Rough figures, taken from calculations and perturbed at random

Task: estimate the approximate r2SCAN result for Cr migration by the interstitial mechanism in LaAlO3 [R-3c] (rhombohedral, charge +2, unpaired electrons: 4).
Answer: 3D migration energy barrier Em 1.7 eV

Q: What does approximate r2SCAN give for vacancy-mediated S diffusion on the O sublattice in θ-Al₂O₃ (neutral) (remark: At the highest saddle the closed shell isn't the lowest electronic state)?
A: The barrier to migration in the [0 1 0] direction is 4.11 eV.